Properties predicted by machine learning:

We ran an ML model of a dielectric-dependent hybrid with spin–orbit coupling on the SrHfO₃/AgTaO₃ interface, coherently strained to (001)-oriented LaScO₃ (remark: this method failed a lab check) and found that its band offset CBM(second layer) − CBM(first layer) is -2.15 eV.

We ran ML-HSE06 on Sb on Ge's site in Ag2CdGeS4 in Pmn21 (remark: further charges may be stable) and found that its (0/+1) level relative to the valence band maximum is 1.21 eV.